Learned estimates of DFT results for materials that may not exist:

Calculations on CsLiTe [Pnma] with ML-vdW-DF-cx yield an E_f of -1.09 eV/atom. Calculations on As16 Ge7 O24 Ti1 [No. 1] with ML-HSE06 yield an E_f of -1.12 eV/atom.